Estimates for ideal, clean interfaces

TiN (001) on a Sr-terminated SrMoO3 (001) substrate was studied in surrogate r²SCAN+rVV10 (remark: this method has passed no lab check, and failed one on pairs that react), where its work of separation (WoS) equals 0.91 J m-2.
Within surrogate r²SCAN+rVV10, Pm-3m LaSn3(110) on Fm-3m Pd(111) is found to have a work of interfacial separation of 2.96 J m-2.
Within surrogate r²SCAN+rVV10, NbRuSb (110) (F-43m) covered by CuInTe2 (110) (I-42d) is found to have a work of interfacial separation of 1.98 J m-2.
Within surrogate r²SCAN+rVV10, La2O3 (0001) (P-3m1) covered by LaRh (001) (Cmcm) (remark: this method failed a lab check: work of separation) is found to have a work of interfacial separation of 1.1 J m-2.
Within surrogate r²SCAN+rVV10, ZrO2 (111) (Fm-3m) covered by ScCl3 (0001) (R-3) is found to have a work of interfacial separation of 0.33 J m-2.
Within surrogate r²SCAN+rVV10, Ti3AlC2 (0001) (P63/mmc) covered by LaCuO3 (11-20) (R-3c) is found to have a work of interfacial separation of 7.44 J m-2.
MoC (10-10) (P-6m2) covered by PrH2 (111) (Fm-3m) was studied in surrogate r²SCAN+rVV10, where its work of interfacial separation equals 2.94 J m-2.
V (111) (Im-3m) covered by TiSi2 (010) (Cmcm) was studied in surrogate r²SCAN+rVV10, where its work of interfacial separation equals 5.03 J m-2.
Pm-3m Ni3Si(110) on Fm-3m Al(100) was studied in surrogate r²SCAN+rVV10, where its work of interfacial separation equals 4.55 J m-2.
Within surrogate r²SCAN+rVV10, R3m NiS(11-20) on P63/mcm Sc5Ge3(10-10) is found to have a work of interfacial separation of 3.12 J m-2.
Within surrogate r²SCAN+rVV10, Hf2S (0001) (P63/mmc) covered by NbRh3 (100) (Pm-3m) is found to have a work of interfacial separation of 5.39 J m-2.
Within surrogate r²SCAN+rVV10, V(110) on Pd2Si(10−11) (Fe2P structure) (remark: this method has passed no lab check, and failed one on pairs that react) is found to have a work of separation (WoS) of 3.94 J m-2.
Within surrogate r²SCAN+rVV10, Ba2CaWO6 (110) (I4/m) covered by MgO (100) (Fm-3m) is found to have a work of interfacial separation of 1.75 J m-2.
InSb (110) (F-43m) covered by ZrRu (110) (Pm-3m) was studied in surrogate r²SCAN+rVV10 (remark: this method failed a lab check: work of separation), where its work of interfacial separation equals 2.11 J m-2.
Within surrogate r²SCAN+rVV10, CdS (0001)B (P63mc) covered by Ge2As2Te5 (0001) (P-3m1) is found to have a work of interfacial separation of 0.42 J m-2.
Pm-3m SrTl(110) on Cmc21 BaMgF4(010) was studied in surrogate r²SCAN+rVV10 (remark: this method failed a lab check: work of separation), where its work of interfacial separation equals 0.83 J m-2.
Within surrogate r²SCAN+rVV10, I4/mmm NbGa3(101) on Cmc21 Si2N2O(110) (remark: this method failed a lab check: work of separation) is found to have a work of interfacial separation of 1.82 J m-2.
Within surrogate r²SCAN+rVV10, Cu3NbSe4 (100) (P-43m) covered by TiC (100) (Fm-3m) (remark: this method failed a lab check: work of separation) is found to have a work of interfacial separation of 0.88 J m-2.
GdGaO3 (110) (Pnma) covered by C (110) (Fd-3m) was studied in surrogate r²SCAN+rVV10, where its work of interfacial separation equals 1.05 J m-2.
Within surrogate r²SCAN+rVV10, GaSe (0001) (P-6m2) covered by Li (111) (Im-3m) (remark: this method failed a lab check: work of separation) is found to have a work of interfacial separation of 0.63 J m-2.
Within surrogate r²SCAN+rVV10, ThGe (100) (Fm-3m) covered by Mg (0001) (P63/mmc) is found to have a work of interfacial separation of 1.35 J m-2.
Within surrogate r²SCAN+rVV10, Ti3AlC2 (0001) (P63/mmc) covered by MoO2 (101) (P42/mnm) is found to have a work of interfacial separation of 4.35 J m-2.
Within surrogate r²SCAN+rVV10, Cu (110) (Fm-3m) covered by InTe (111) (Fm-3m) is found to have a work of interfacial separation of 1.66 J m-2.
I4/mmm Gd2BiO2(001) on P63/mmc CrSb(10-10) was studied in surrogate r²SCAN+rVV10, where its work of interfacial separation equals 1.84 J m-2.